Machine-learning estimates for possibly hypothetical materials.

ML-r2SCAN meta-GGA gives BeSe (P63mc) an ε(0) of 7.4.
ML-r²SCAN+U and HSE06 predicts that NiSc2O5 (P-1) has an ε(0) of 16.6.
ML-r2SCAN meta-GGA gives orthorhombic La2Zr6InN11 (Amm2, #38) an ε(0) of 54.5.
ML-r2SCAN meta-GGA gives rhombohedral Ba3Gd4O9 (R32, #155) an ε(0) of 29.8.
ML-r²SCAN+U and HSE06 gives kutnohorite CaMn(CO3)2 an ε(0) of 8.7.
ML-r2SCAN meta-GGA gives orthorhombic lithium orthotantalate (Pmn2_1, #31) an ε(0) of 6.04.
ML-HSE06+D3 predicts that SmCdB5O10 (R-3m) has an ε(0) of 8.1.
ML-HSEsol gives rhombohedral Ba3SeO6 (R-3, #148) an ε(0) of 15.8.
ML-r²SCAN and r²SCAN+rVV10 predicts that tetragonal AGS (I-42d, #122) has an ε(0) of 8.9.
ML-r²SCAN+U and HSE06 gives monoclinic Li5VO4F (Cc, #9) an ε(0) of 8.5.
ML-r²SCAN and r²SCAN+rVV10 gives rhombohedral RaSnPo3Bi4S6 (R3m, #160) an ε(0) of 83.
ML-r²SCAN+U and HSE06 gives hexagonal Cs3Cr2Cl9 (P6_3/mmc, #194) an ε(0) of 5.26.
ML-r²SCAN+rVV10 and HSE06 gives orthorhombic KGdMgSe3 (Cmcm, #63) an ε(0) of 10.6.
ML-r2SCAN meta-GGA gives monoclinic TlPbF3 (P2_1, #4) an ε(0) of 21.0.
ML-r²SCAN and HSE06 gives monoclinic Sr3Cd3N2O10 (P2, #3) an ε(0) of 12.8.
ML-r2SCAN meta-GGA gives Ti2Pt2GaSb (I-42d) an ε(0) of 23.6.